Properties predicted by machine learning for real and hypothetical materials:

tetragonal RhVMn6 (101) surface (P4/mmm, No. 123)
functional: ML-r2SCAN
surface energy: 2.04 J/m²

orthorhombic Sn4SF6 (Cmc21, No. 36)
functional: ML-r2SCAN
static dielectric constant: 21.6

orthorhombic Al2S3 (aluminum sulfide) (Pnma, No. 62), (100) facet
functional: ML-r2SCAN+rVV10
surface energy: 0.36 J/m²

SiS2 (P-3m1), interstitial H
functional: an ML model of the study of a defect (r2SCAN+rVV10, against HSE06's band edges)
remark: further charges may be stable
defect's formation energy in mid-gap, under the growth that favours it: 1.00 eV

ruthenium dioxide (100) grown on copper indium sulfide (110)
functional: ML-r2SCAN+rVV10
remark: this method failed a lab check
work of separation: 0.93 J/m²

glassy Al0.75Ta0.14Hf0.11O1.695
functional: ML-r2SCAN with HSE06's shift
remark: a learned potential made the glass; this method failed a lab check
estimated Tauc gap: 5.16 eV

glassy Sb58Se22Te20
functional: ML-r2SCAN+rVV10
remark: a learned potential made the glass
density: 5.82 g/cm³

IrGeAs (P21/c), (101) surface
functional: an ML model of the study of adsorption in HSE06+D4 (starting from r2SCAN's structures)
adsorption energy of O by HSE06+D4: 0.60 eV

orthorhombic CuRb2ClF3 (Aea2, No. 41)
functional: ML-r2SCAN
remark: without LO-TO splitting
highest zone-center phonon frequency: 450 cm⁻¹

orthorhombic In3La2B9O24 (Cmc21, No. 36)
functional: ML-r2SCAN
bulk modulus: 138 GPa

monoclinic Th2Nd3TbO10 (P21/c, No. 14)
functional: ML-r2SCAN
electronic permittivity: 4.33

rhombohedral In2Ti5C3 (R-3m, No. 166)
functional: ML-r2SCAN
resistivity at 300 K: 14.9 μΩ cm